At the ML-r²SCAN+rVV10 level, the niobium nickel selenide NbNiSe$_5$ (R3) shows an absorption of a small sphere in water (400 to 700 nm) of 14.5 μm²/μm³.